Estimated by a model fitted to DFT

Calculations on the tetragonal NbP(101)/face-centered cubic Pd(100) interface with surrogate r²SCAN+rVV10 yield a work per unit area to separate the interface into two free surfaces of 4.1 J m-2.
Calculations on the anti-ThCr2Si2-type Gd2BiO2(101)/tetragonal Pd4S(100) interface with surrogate r²SCAN+rVV10 yield a work per unit area to separate the interface into two free surfaces of 2 J m-2.
With surrogate r²SCAN+rVV10, we obtain for the hexagonal NbSi2(10-10)/CsCl-type ErMg(111) interface a work per unit area to separate the interface into two free surfaces of 3.2 J m-2.
With surrogate r²SCAN+rVV10, we obtain for the NiSi2(110)–Zr(0001) interface (remark: this method has passed no lab check, and failed one on pairs that react) a reversible work per unit area to separate the interface into two free surfaces of 4 J m-2.
Calculations on the cubic Nb3Pt(110)/tetragonal GeO2(100) interface with surrogate r²SCAN+rVV10 (remark: this method failed a lab check: work of separation) yield a work per unit area to separate the interface into two free surfaces of 4.3 J m-2.
Calculations on the hexagonal Ta2AlC(0001)/tetragonal FePt(100) interface with surrogate r²SCAN+rVV10 yield a work per unit area to separate the interface into two free surfaces of 5.6 J m-2.
With surrogate r²SCAN+rVV10, we obtain for the L12 Ni3Si(110)/pyrochlore Bi2Ru2O7(100) interface a work per unit area to separate the interface into two free surfaces of 2.5 J m-2.
With surrogate r²SCAN+rVV10, we obtain for the cubic LuPd(110)/monoclinic MoO2(10-1) interface a work per unit area to separate the interface into two free surfaces of 2.8 J m-2.
With surrogate r²SCAN+rVV10, we obtain for Fm-3m Ir(100) on P4/nmm LaOBr(001) (remark: this method failed a lab check: work of separation) a work per unit area to separate the interface into two free surfaces of 0.5 J m-2.
Calculations on the cubic ZnTe(111)B/cubic CdS(111)A interface with surrogate r²SCAN+rVV10 yield a work per unit area to separate the interface into two free surfaces of 1.3 J m-2.
Calculations on the orthorhombic NiSi(011)/orthorhombic Ca2Sn(100) interface with surrogate r²SCAN+rVV10 (remark: this method failed a lab check: work of separation) yield a work per unit area to separate the interface into two free surfaces of 2 J m-2.
Calculations on Pm-3m Ba3SnO(110) on Fd-3m Bi2Sn2O7(110) with surrogate r²SCAN+rVV10 (remark: this method failed a lab check: work of separation) yield a work per unit area to separate the interface into two free surfaces of 1.2 J m-2.
Calculations on the tetragonal Ti5Te4(110)/tetragonal Ca2ZnN2(001) interface with surrogate r²SCAN+rVV10 (remark: this method failed a lab check: work of separation) yield a work per unit area to separate the interface into two free surfaces of 1 J m-2.
With surrogate r²SCAN+rVV10, we obtain for Pnma PdSi(111) on P63/mmc Ti2GaN(0001) a work per unit area to separate the interface into two free surfaces of 4.6 J m-2.
Calculations on Pm-3m Ti3AlN(100) on P63/mmc LaSeF(10-10) with surrogate r²SCAN+rVV10 (remark: this method failed a lab check: work of separation) yield a work per unit area to separate the interface into two free surfaces of 1 J m-2.
Calculations on the tetragonal Ta2Ni(110)/rhombohedral AlF3(10-11) interface with surrogate r²SCAN+rVV10 (remark: this method failed a lab check: work of separation) yield a work per unit area to separate the interface into two free surfaces of 1.8 J m-2.
With surrogate r²SCAN+rVV10, we obtain for the cubic CoAl(110)/orthorhombic Y4C5(010) interface a work per unit area to separate the interface into two free surfaces of 3 J m-2.
Calculations on the face-centered cubic Pb(100)/orthorhombic YSi(010) interface with surrogate r²SCAN+rVV10 yield a work per unit area to separate the interface into two free surfaces of 1.4 J m-2.
Calculations on the trigonal ZrS2(0001)/monoclinic Te2O5(10-1) interface with surrogate r²SCAN+rVV10 yield a work per unit area to separate the interface into two free surfaces of 0.2 J m-2.
Calculations on Pm-3m HfIr3(111) on Pm-3m ZrRh3(111) with surrogate r²SCAN+rVV10 yield a work per unit area to separate the interface into two free surfaces of 5.8 J m-2.
With surrogate r²SCAN+rVV10, we obtain for the monoclinic TaSb2(20-1)/tetragonal CuAl2(101) interface a work per unit area to separate the interface into two free surfaces of 1.6 J m-2.
Calculations on the hexagonal Cr2AlC(0001)/tetragonal LaCuOSe(100) interface with surrogate r²SCAN+rVV10 (remark: this method failed a lab check: work of separation) yield a work per unit area to separate the interface into two free surfaces of 2 J m-2.
Calculations on the C54 RuAl2(111)/tetragonal Sr4As2O(001) interface with surrogate r²SCAN+rVV10 yield a work per unit area to separate the interface into two free surfaces of 1.4 J m-2.
Calculations on Pm-3m ZrIr3(110) on Pm-3m Ti3AlN(110) with surrogate r²SCAN+rVV10 yield a work per unit area to separate the interface into two free surfaces of 7.2 J m-2.
With surrogate r²SCAN+rVV10, we obtain for the cubic ScSe(100)/cubic YSb(100) interface a work per unit area to separate the interface into two free surfaces of 0.6 J m-2.
Calculations on Pm-3m YPt3(111) on F-43m BAs(111)A with surrogate r²SCAN+rVV10 (remark: this method failed a lab check: work of separation) yield a work per unit area to separate the interface into two free surfaces of 2.9 J m-2.
Calculations on the body-centered cubic Na(100)/orthorhombic V3B4(112) interface with surrogate r²SCAN+rVV10 yield a work per unit area to separate the interface into two free surfaces of 1.2 J m-2.
With surrogate r²SCAN+rVV10, we obtain for the hexagonal Ho(0001)/body-centered cubic Li(110) interface a work per unit area to separate the interface into two free surfaces of 1.5 J m-2.
With surrogate r²SCAN+rVV10, we obtain for the orthorhombic Cr3C2(001)/face-centered cubic Pt(110) interface a work per unit area to separate the interface into two free surfaces of 5.1 J m-2.
With surrogate r²SCAN+rVV10, we obtain for the cubic Nb3Pt(110)/monoclinic ScTaO4(010) interface (remark: this method failed a lab check: work of separation) a work per unit area to separate the interface into two free surfaces of 1.9 J m-2.
With surrogate r²SCAN+rVV10, we obtain for the fcc Cu(100)/emplectite BiCuS2(001) interface (remark: this method failed a lab check: work of separation) a work per unit area to separate the interface into two free surfaces of 1.4 J m-2.
Calculations on the orthorhombic perovskite NaMgF3(001)/cubic SrTiO3(110) interface with surrogate r²SCAN+rVV10 yield a work per unit area to separate the interface into two free surfaces of 2.1 J m-2.